the SrMnGa2Ge(111) surface (space group P4/mmm) was studied in ML-r2SCAN, where its surface energy equals 0.84 J/m2.
The (11-20) surface of CdHPO4 (space group R-3) (from the bulk band edges) was studied in ML-r2SCAN, where its ionization energy equals 8.15 eV.
Within ML-r2SCAN with HSE06's shift, amorphous B34Ca30Al29Y7 oxide (remark: a learned potential made the glass; this method failed a lab check) is found to have an estimated Tauc gap of 6.22 eV.
Within ML-r2SCAN, V3Si on CdSe(000-1) is found to have an interface energy of 0.60 J/m².
amorphous La0.8Ti0.2O1.16N0.29 on GaN was studied in ML-r2SCAN with hybrid band edges (remark: a learned potential made the glass; this method failed a lab check), where its electron barrier equals 1.28 eV.
Within ML-G0W0 with spin-orbit coupling, NiZr4Te8 (space group P3m1) is found to have an estimated band gap of 0.31 eV.
Within ML-HSE06 + spin-orbit coupling, In0.1875Al0.125Ga0.6875As/GaAs grown on Al0.8125Ga0.1875As(110) (remark: this method failed a lab check) is found to have an electron barrier from the first layer into the second of 0.01 eV.
mercury in aluminum at 650 K was studied in ML-r2SCAN, where its free energy of segregation to grain boundaries equals -0.43 eV.
An oxygen atom occupying a chlorine lattice site in Cd2AsCl2 (space group P21/c) was studied in ML-HSE06 (remark: further charges may be stable), where its transition level above valence band (0/-1) equals 0.02 eV.
Within ML-r2SCAN+rVV10, amorphous Si91W9 oxide (remark: a learned potential made the glass) is found to have a density of 2.65 g/cm³.
Within an ML model of a learned potential, melt-quenched amorphous Ti0.37Al0.34Ta0.29O1.975 is found to have a density of 4.94 g/cm³.
Within ML-HSE06, N on Te's site in CdZn3Te4 (space group P-43m) (remark: further charges may be stable) is found to have a transition level above valence band (0/-1) of 0.09 eV.